Approximate values from a learned model for real and hypothetical materials (not first-principles results).

* Fe3Ni2Mo4P6O31 (P-1): ML-r2SCAN+U shifted to the HSE06 gap direct absorption at 589 nm 1.9 per μm
* CaMnSe2 (P4/nmm, No. 129): ML-r2SCAN+rVV10 shifted to the HSE06 gap direct absorption at 589 nm 0.0 per μm
* Zn2Se2O7 (Cm, No. 8): ML-r2SCAN+U shifted to the HSE06 gap direct absorption at 589 nm 0.0 per μm
* CaPtTeO6 (P312): ML-r2SCAN shifted to the HSE06 gap direct absorption at 589 nm 0.0 per μm
* C9H20Cl2Br2O5Pt (P-1, No. 2): ML-r2SCAN+rVV10 shifted to the HSE06 gap direct absorption at 589 nm 0.0 per μm
* SrCuNi2F8 (Cmmm, No. 65): ML-r2SCAN+U shifted to the HSE06 gap direct absorption at 589 nm 0.0 per μm
* BiCu3O2(SeO3)2Cl francisite: ML-r2SCAN+rVV10 shifted to the HSE06 gap direct absorption at 589 nm 0.0 per μm
* Hf7Fe3IrO19 (I-4, No. 82): ML-r2SCAN shifted to the HSE06 gap direct absorption at 589 nm 0.1 per μm
* Ba(AsF6)2 (P-1, No. 2): ML-r2SCAN+rVV10 shifted to the HSE06 gap direct absorption at 589 nm 0.0 per μm
* FeBeSi (P4/mnc, No. 128): ML-r2SCAN shifted to the HSE06 gap direct absorption at 589 nm 26.2 per μm
* Nb2Al3Cr6TeF15 (Cm, No. 8): ML-r2SCAN+U shifted to the HSE06 gap direct absorption at 589 nm 1.2 per μm
* Na5AgP2 (P63/mmc): ML-r2SCAN+rVV10 shifted to the HSE06 gap direct absorption at 589 nm 6.2 per μm
* Si12H12Br2Cl4O3 (P21, No. 4): ML-r2SCAN+rVV10 shifted to the HSE06 gap direct absorption at 589 nm 0.0 per μm
* Zr7SiGeSe8O9 (P-1, No. 2): ML-r2SCAN shifted to the HSE06 gap direct absorption at 589 nm 0.6 per μm
* GaVMoO6 (P42nm, No. 102): ML-r2SCAN+U shifted to the HSE06 gap direct absorption at 589 nm 1.1 per μm
* C24H26N2O14Zn2 (P-1): ML-r2SCAN+rVV10 shifted to the HSE06 gap direct absorption at 589 nm 0.0 per μm
* GaTaO4 (P21, No. 4): ML-r2SCAN shifted to the HSE06 gap direct absorption at 589 nm 0.0 per μm
* TlAuPuSe3 (R3, No. 146): ML-r2SCAN+rVV10 shifted to the HSE06 gap direct absorption at 589 nm 20.8 per μm
* BiAu(CS3)2 (Im-3m, No. 229): ML-r2SCAN shifted to the HSE06 gap direct absorption at 589 nm 0.2 per μm
* Na3Co2Se3Br4F18 (Pnma, No. 62): ML-r2SCAN+U+rVV10 shifted to the HSE06 gap direct absorption at 589 nm 0.0 per μm
* slawsonite (SrAl2Si2O8): ML-r2SCAN shifted to the HSE06 gap direct absorption at 589 nm 0.0 per μm
* Mn3CdNiO8 (C2/m, No. 12): ML-r2SCAN+U shifted to the HSE06 gap direct absorption at 589 nm 0.0 per μm
* RbNaTcF6 (P-31c): ML-r2SCAN+rVV10 shifted to the HSE06 gap direct absorption at 589 nm 0.0 per μm
* Ca3La3(CoO3)5 (P63mc, No. 186): ML-r2SCAN shifted to the HSE06 gap direct absorption at 589 nm 0.0 per μm
* Cs2K7Ca36EuSb23 (C2/c, No. 15): ML-r2SCAN+rVV10 shifted to the HSE06 gap direct absorption at 589 nm 5.5 per μm
* MgGa3ZrN5 (R3m, No. 160): ML-r2SCAN shifted to the HSE06 gap direct absorption at 589 nm 0.1 per μm
* S8H16CuN8Bi (P-1, No. 2): ML-r2SCAN+rVV10 shifted to the HSE06 gap direct absorption at 589 nm 0.0 per μm
* Sr4RuNbO8 (Cmmm): ML-r2SCAN shifted to the HSE06 gap direct absorption at 589 nm 0.1 per μm
* Sr2ZrSiO6 (C2/m, No. 12): ML-r2SCAN shifted to the HSE06 gap direct absorption at 589 nm 0.0 per μm
* CuCaNb4O12 (C2): ML-r2SCAN+U shifted to the HSE06 gap direct absorption at 589 nm 0.0 per μm
* Ag2HgSnS4 (I-42m, No. 121): ML-r2SCAN shifted to the HSE06 gap direct absorption at 589 nm 9.8 per μm
* Be2Al6O11 (P21, No. 4): ML-r2SCAN shifted to the HSE06 gap direct absorption at 589 nm 0.0 per μm